Approximate values from a learned model for real and hypothetical materials:

According to ML-r2SCAN, the (11-20) surface of Lu6WO12 (R-3) (from the bulk band edges) has an electron affinity of 1.31 eV.

At the ML-HSE06 level, LiSrPS4 (1 0 0) (Pnma) (from the bulk band edges) shows an electron affinity of 2.96 eV.

At the ML-r2SCAN level, Na2BiInS4 (0 1 0) (P2/m) (from the bulk band edges) shows an electron affinity of 3.75 eV.

At the ML-HSE06 level, Li3WN3 (0 1 0) (P1) (from the bulk band edges) shows an electron affinity of 1.23 eV.